Calculated results with some random noise added

approximate HSE06 predicts that the Ga_Si-C_i complex in 4H-SiC has a E(+1/0) − E_VBM of 1.48 eV.
approximate HSE06 gives the Ta_Zr substitutional defect as a nearest neighbour of a single O vacancy in monoclinic ZrO2 a E(0/-1) − E_VBM of 4.88 eV.
approximate HSE06 gives Mg on Hf's site next to Si on Hf's site in monoclinic HfO2 [P21/c] (remark: the host may rearrange around Mg_Hf–Si_Hf(+1); a lower state of Mg_Hf–Si_Hf(+1) may be missing; the host may rearrange around Mg_Hf–Si_Hf(0)) an energy of the +1/0 transition above the valence band top of 0.71 eV.